## triclinic RbSb₂S₄ in P-1
ML-r2SCAN+rVV10 results
remark: without LO-TO splitting
highest Γ-point phonon frequency: 402 cm-1

## K2Si2S5 in C2/c
ML-r2SCAN+rVV10 results
remark: without LO-TO splitting
highest Γ-point phonon frequency: 637 cm-1

## triclinic SrZr₄O₈ in P-1
ML-r2SCAN+U results
remark: without LO-TO splitting
highest Γ-point phonon frequency: 638 cm-1

## orthorhombic CsTaSeS₂ in Cmc2₁
ML-r2SCAN+rVV10 results
remark: without LO-TO splitting
highest Γ-point phonon frequency: 423 cm-1

## In3Ir5S12 in Cc
ML-r2SCAN+rVV10 results
remark: without LO-TO splitting
highest Γ-point phonon frequency: 422 cm-1

## orthorhombic Mg₃BeZn₃Cu₆Te₁₀ in Cmc2₁
ML-r2SCAN+rVV10 results
remark: without LO-TO splitting
highest Γ-point phonon frequency: 391 cm-1

## tetragonal Sr₅Er₈Ca₄O₂₁ in I4/m
ML-r2SCAN results
remark: without LO-TO splitting
highest Γ-point phonon frequency: 595 cm-1

## triclinic CaRuV₂O₆ in P1
ML-r2SCAN+U results
remark: without LO-TO splitting
highest Γ-point phonon frequency: 671 cm-1

## orthorhombic K₃Mn₂O₄ in Cmcm
ML-r2SCAN results
remark: without LO-TO splitting
highest Γ-point phonon frequency: 621 cm-1

## rhombohedral Cs₃Ag₃HgF₈ in R-3m
ML-r2SCAN results
remark: without LO-TO splitting
highest Γ-point phonon frequency: 367 cm-1

## cubic Fr₂Rb₃YSnF₁₀ in Fm-3m
ML-r2SCAN results
remark: without LO-TO splitting
highest Γ-point phonon frequency: 454 cm-1

## rhombohedral BaNi₂As₂O₈ in R3m
ML-r2SCAN+U results
remark: without LO-TO splitting
highest Γ-point phonon frequency: 892 cm-1